However they are worded, all statements below give machine-learned estimates of the named method's results, not calculations or measurements. Some random noise has been added.

The incremental interstitial binding energy for the sodium interstitial added to a cluster of three N substituted next to a vacancy in diamond-cubic Ge (Fd-3m) (remark: all defects neutral), according to estimated HSE06, is 3.4 eV.
The value we adopt for the estimated HSE06 incremental interstitial binding energy of one silver atom in an interstitial position trapped by a vacancy with four In on neighbouring lattice sites in diamond-cubic germanium (remark: all defects neutral) is about 1.56 eV.
The estimated HSE06 number for the complex binding energy for neutral pair from neutral constituents (positive means attraction) of the complex formed by a substitutional Cr impurity at the Si site and a substitutional C impurity at the Ge site in zinc-blende SiGe (#216, ordered mixed crystal) is 1.27 eV.
The value we adopt for the estimated HSE06 binding energy (positive if they attract) (between neutral defects) of the nickel–bromine complex (Ni_i–Br_Si) in diamond cubic Si (#227) is 1.13 eV.
Going by estimated HSE06, the Eb for neutral pair from neutral constituents (positive = bound) for the Zn_Si–Ru_i pair in zinc blende SiGe (ordered alloy phase) should be 2.06 eV.
Our estimated HSE06 estimate of the stepwise interstitial binding energy for the defect in diamond-cubic germanium made by adding cobalt at an interstitial site to the dopant-decorated vacancy Te2V (remark: all defects neutral) is about 2.5 eV.
